Co/a-SiO2 stack; ML-r2SCAN (remark: a learned potential made the glass); work of adhesion W_ad for rigid separation: 0.99 J m⁻²